Estimated by a model fitted to DFT

compound	symmetry	case	functional	result
ferroelectric orthorhombic HfO2	-	(K_i–Li_i) defect complex	ML-estimated HSE06	pair binding energy for (K_i-Li_i)[-2] from K_i[-1] + Li_i[-1] (energy cost of separating the pair) 0.47 eV
α-Al2O3	-	(B_Al–Nb_Al) defect complex	ML-predicted HSE06	pair binding energy for Fermi level at the conduction band minimum (energy cost of separating the pair) 0.79 eV
alpha-CaF2	-	(Be_Ca–Sc_Ca) defect complex	ML-HSE06	pair binding energy for (Be_Ca-Sc_Ca)[0] from Be_Ca[0] + Sc_Ca[0] (energy cost of separating the pair) 0.55 eV
zinc-blende AlAs	F-43m	interstitial H next to interstitial Mn	estimated HSE06	pair binding energy for Fermi level at the valence band maximum (energy cost of separating the pair) -0.39 eV
zinc-blende CdTe	F-43m	vacancy of Cd next to interstitial Li	ML-predicted HSE06	pair binding energy for neutral defects (energy cost of separating the pair) 1.39 eV
rutile SnO2	P42/mnm	Ca on Sn's site next to interstitial F	ML-HSE06	pair binding energy for neutral defects (energy cost of separating the pair) 1.34 eV
monoclinic Ga2O3	-	(Te_O–Ga_i) defect complex	ML-predicted HSE06	pair binding energy for Fermi level in the middle of the gap (energy cost of separating the pair) 0.47 eV
Si2N2O	Cmc21	Fe on Si's site next to I on N's site	ML-predicted HSE06	pair binding energy for (Fe_Si-I_N)[+2] from Fe_Si[0] + I_N[+2] (energy cost of separating the pair) 1.26 eV
GaAs	-	(Be_i–Mn_i) defect complex	estimated HSE06	pair binding energy for (Be_i-Mn_i)[+2] from Be_i[+2] + Mn_i[0] (energy cost of separating the pair) 0.33 eV
Ge	-	(F_Ge–W_Ge) defect complex	surrogate HSE06	pair binding energy for neutral defects (energy cost of separating the pair) 1.91 eV
rutile TiO2	P4_2/mnm, No. 136	(Co_i–H_i) defect complex	ML-HSE06	pair binding energy for Fermi level in the middle of the gap (energy cost of separating the pair) 0.02 eV
cubic BAs	F-43m	W on B's site next to interstitial Na	ML-HSE06	pair binding energy for (W_B-Na_i)[+2] from W_B[+1] + Na_i[+1] (energy cost of separating the pair) -0.03 eV